Machine-learning estimates, not calculations

4H-carborundum, silicon–magnesium complex (Si_C–Mg_Si)
functional: ML-HSE06
complex binding energy for neutral defects (positive = bound): 1.42 eV

hafnium(IV) oxide (Pca2₁), tungsten–tungsten complex (W_Hf–W_Hf)
functional: surrogate HSE06
complex binding energy for (W_Hf–W_Hf)³⁺ from W_Hf⁺ + W_Hf²⁺ (positive = bound): 0.07 eV

wurtzite GaN (P63mc), Se on N's site next to interstitial Ga
functional: estimated HSE06
complex binding energy for neutral defects (positive = bound): -0.15 eV

m-zirconium(IV) oxide, chromium–nitrogen complex (Crᵢ–N_O)
functional: surrogate HSE06
complex binding energy for (N_O–Crᵢ)⁺ from N_O⁻ + Crᵢ²⁺ (positive = bound): 1.12 eV